Please note that all values here are machine-learned estimates of the indicated method's results, not actual calculations or measurements. Some random noise has been added.

Modelling the Sb_Si substitutional defect at the interface of Si (111) with an overlayer of ZrPt$_{3}$ (remark: an idealized interface) with ML-r²SCAN, one finds that the segregation energy per atom (most stable interface position minus a position inside the semiconductor) is -1.2 eV.
Question: For Fe at an interstitial site where In meets Si (110) (remark: an idealized interface), what is the dopant segregation energy (best interface site relative to the semiconductor interior, negative if the interface is preferred) in ML-r²SCAN? Answer: about -1.4 eV.
We consider the Hf_i defect at the boundary between SiGe (001) and a film of W (remark: an idealized interface), for which the ML-r²SCAN segregation energy per atom (most stable interface position minus a position inside the semiconductor) is about -3.1 eV.
In the case of substitutional N on the Si site at the interface that Si (001) forms with Ni (remark: an idealized interface), the bulk-to-interface transfer energy (dopant energy at the best interface site minus that in the semiconductor) from ML-r²SCAN is -2.4 eV.
In this work, the best-site segregation energy (interface minus semiconductor interior) for Na at an interstitial site at the interface between ZrSi$_{2}$ and Ge (110) (remark: an idealized interface) at the ML-r²SCAN level is -1.0 eV.
The interfacial dopant segregation energy obtained with ML-r²SCAN for the Pt$_{2}$Ge/Si (001) heterointerface hosting one Fe atom in an interstitial position (remark: an idealized interface) is -1.6 eV.
When TiO$_{2}$ on Si (001) with the Cl_i defect at the interface (remark: an idealized interface; a learned potential made the glass) is treated with ML-r²SCAN, the segregation energy is about -4.04 eV.
Density functional theory with ML-r²SCAN puts the interfacial segregation energy for B at a site normally held by Si at the interface between LaSi$_{2}$ and SiGe (110) (remark: an idealized interface) at about -0.43 eV.
The ML-r²SCAN value of the segregation energy for an extra Sc atom between lattice sites sitting between the MgPd (relaxed from COD 1538006) film and the Si (111) surface (remark: an idealized interface) is about -1.87 eV.
The entry for an extra Mn atom between lattice sites at the interface of ZrC on SiGe (001) (remark: an idealized interface) records the ML-r²SCAN segregation energy (dopant energy at the best interface site minus that inside the semiconductor) as -2.7 eV.
Modelling one Cr atom in an interstitial position at the Si (111) face beneath a layer of Mo$_{3}$Si (A15) (remark: an idealized interface) with ML-r²SCAN, one finds that the segregation energy (dopant energy at the best interface site minus that inside the semiconductor) is -1.5 eV.
For the Re/Si (111) interface with one As atom in place of a host Si atom (remark: an idealized interface), the interface segregation energy (referenced to the dopant inside the semiconductor, negative if the best interface site attracts it) expected from ML-r²SCAN is -0.9 eV.
Within ML-r²SCAN, the interface segregation energy (referenced to the dopant inside the semiconductor, negative if the best interface site attracts it) for a single Ni interstitial placed at the YIr-on-Si (001) interface (remark: an idealized interface) comes to -2.3 eV.
The predicted solute segregation energy (energy with the dopant at its preferred interface site less that with it in the semiconductor) for interstitial O sitting between the Hf$_{0.5}$Zr$_{0.5}$O$_{1.45}$N$_{0.36}$ film and the Si (001) surface (remark: an idealized interface; a learned potential made the glass), using ML-r²SCAN, is about -1.8 eV.
Q: What is the ML-r²SCAN dopant segregation energy (positive if the dopant prefers the semiconductor interior to every interface site) for P at a site normally held by Ge sitting between the W film and the Ge (111) surface (remark: an idealized interface)? A: -1.3 eV.
For the W interstitial at the interface between Hf$_{5}$Si$_{3}$ (Mn5Si3 type) and Ge (001) (remark: an idealized interface), ML-r²SCAN gives the dopant segregation energy as -2.78 eV.
For the Pd/SiGe (001) heterointerface hosting substitutional Sb (remark: an idealized interface), the dopant segregation energy (positive if the dopant prefers the semiconductor interior to every interface site) at the ML-r²SCAN level of theory is about -1.2 eV.
